Within ML-r2SCAN, aluminum containing dissolved chlorine at 750 kelvin is found to have a Gibbs energy of GB segregation of -1.40 eV. Within ML-r2SCAN, gold containing dissolved tantalum at 650 kelvin is found to have a Gibbs energy of GB segregation of -0.16 eV. Within ML-r2SCAN, copper containing dissolved gold at 500 kelvin is found to have a Gibbs energy of GB segregation of -0.33 eV. Within ML-r2SCAN, copper containing dissolved calcium at 700 kelvin is found to have a Gibbs energy of GB segregation of -1.35 eV. Within ML-r2SCAN, nickel containing dissolved rhodium at 850 kelvin is found to have a Gibbs energy of GB segregation of -0.24 eV. Within ML-r2SCAN, titanium containing dissolved yttrium at 750 kelvin is found to have a Gibbs energy of GB segregation of -0.25 eV. Mg-doped hcp-Co at 600 K was studied in ML-r2SCAN, where its Gibbs energy of GB segregation equals -0.46 eV. rhodium containing dissolved tin at 650 kelvin was studied in ML-r2SCAN, where its Gibbs energy of GB segregation equals -0.54 eV. Nb in Ir at 700 K was studied in ML-r2SCAN, where its Gibbs energy of GB segregation equals -0.33 eV. tantalum containing dissolved tungsten at 550 kelvin was studied in ML-r2SCAN, where its Gibbs energy of GB segregation equals -0.14 eV. molybdenum containing dissolved technetium at 550 kelvin was studied in ML-r2SCAN, where its Gibbs energy of GB segregation equals -0.39 eV. Cd in hcp Co at 600 K was studied in ML-r2SCAN, where its Gibbs energy of GB segregation equals -0.59 eV. Within ML-r2SCAN, aluminum containing dissolved zinc at 900 kelvin is found to have a Gibbs energy of GB segregation of -0.16 eV. Within ML-r2SCAN, Zr in Au at 550 K is found to have a Gibbs energy of GB segregation of -0.21 eV. aluminum containing dissolved zirconium at 500 kelvin was studied in ML-r2SCAN, where its Gibbs energy of GB segregation equals -0.45 eV. copper containing dissolved tin at 700 kelvin was studied in ML-r2SCAN, where its Gibbs energy of GB segregation equals -0.61 eV.